ML-DFT (r2SCAN) predicts that Sc2Rh4InAl (P-3m1, No. 164) has a mean imaginary dielectric constant ε₂ due to interband transitions at wavelengths of 800 to 2500 nm of 40.5. ML-DFT (r2SCAN) gives PtMo2 (Cmcm, No. 63) a mean imaginary dielectric constant ε₂ due to interband transitions at wavelengths of 800 to 2500 nm of 61.1. ML-DFT (r2SCAN) predicts that Cu2MgScS4 (Cmc21, No. 36) has a mean imaginary dielectric constant ε₂ due to interband transitions at wavelengths of 800 to 2500 nm of 4.4. ML-DFT (r2SCAN) gives YNi2Ge3 (I4/mmm, No. 139) a mean imaginary dielectric constant ε₂ due to interband transitions at wavelengths of 800 to 2500 nm of 30.8.